Surrogate-model predictions

formula; functional; remark; work of separation [J/m2]
D03 LaMg3 (100) deposited on tetragonal TiGa3 (001); surrogate r2SCAN+rVV10; -; 2.16
hexagonal Hf5Si3 (10-10) deposited on cubic KZnF3 (110); surrogate r2SCAN+rVV10; this method failed a lab check: work of separation; 2.2
Pm-3m RuAl(110) on P4/mbm Nb3Si2(100); surrogate r2SCAN+rVV10; -; 4.18
P63/mmc Er(10-10) on Fm-3m DyH2(110); surrogate r2SCAN+rVV10; -; 1.78
hexagonal Ru (0001) deposited on body-centered cubic Ta (100); surrogate r2SCAN+rVV10; -; 5.37
R32 Ni3Se2(10-11) on I4/mmm Y2BiO2(001); surrogate r2SCAN+rVV10; -; 2.29
Pnma YScO3(001) on Fm-3m MnSe(100); surrogate r2SCAN+rVV10; -; 1.16
monoclinic Nb6C5 (021) deposited on face-centered cubic Au (110); surrogate r2SCAN+rVV10; -; 2.76